Estimates, from a fitted model

Columns: ML-estimated maximum zone-centre phonon frequency [cm⁻¹]; ML-estimated θ_D [K]
AlP0.03N0.97 (P6_3mc): 770 939
Rb2SeCl4: 310 152
InSb0.94Bi0.06: 180 201
Rb0.85K0.15N3: 2000 235
Ca2Cr2N3: 740 501
Mn3Ge2Te6: 270 156
Cd0.4Zn0.6Se: 230 227
Ca3Nb2ZnO9: 810 479
CrTe3OF6: 800 201
Na2BaSiTe4: 360 156
YN12: 2500 266
CsTa(GeO3)3: 990 360
Ba2HPO5: 2100 316
Ti0.95Ta0.05: 250 355
MnSb4Se7: 230 176
Zn2GeSe4: 270 251